Ca4 Ga1 Mg3 Os1 Pt8 Ru3 (#123) was studied in ML-r2SCAN, where its imaginary part of the dielectric constant at a wavelength of 633 nm equals 22.5.

Within ML-r2SCAN, In2 Sn1 Ti1 (#64) is found to have an imaginary part of the dielectric constant at a wavelength of 633 nm of 31.6.